Machine-learning estimates, not calculations

compound; space group; system; method; result
zinc-blende GaAs; -; substitutional Sr on the Ga sublattice beside O replacing an As atom; ML-estimated HSE06; binding energy (positive if they attract) (O_As(+1) + Sr_Ga(-1) → O_As–Sr_Ga(0)) 1.73 eV
zinc-blende ZnS; -; Mn interstitial beside Ag replacing a Zn atom; ML-predicted HSE06; E_B (neutral) 2.88 eV
zinc-blende BAs; -; Al_B-H_i complex; ML-estimated HSE06; E_B (neutral) 0.12 eV
bixbyite Sc2O3; -; first-neighbour pair formed by S on the O sublattice and the Li_i defect; estimated HSE06; binding energy (positive if they attract) (between neutral defects) 0.32 eV
InGaZnO4; P2/m; nearest-neighbor pair of hafnium at an indium site and beryllium in place of one indium atom, an ordered alloy; estimated HSE06; binding energy (Fermi level at the conduction band's bottom) 0.5 eV
bulk 2H-WSe2; -; nearest-neighbor pair of a fluorine interstitial and carbon replacing a selenium atom; surrogate HSE06; charge-neutral pair binding energy 0.45 eV
alpha-GaN; -; complex of Nb in place of one Ga atom and substitutional Ti on the Ga sublattice; ML-predicted HSE06; binding energy of the neutral pair 0.4 eV
MgO; Fm-3m; interstitial N and the B_Mg substitutional defect side by side; surrogate HSE06; binding energy of the neutral pair 5.24 eV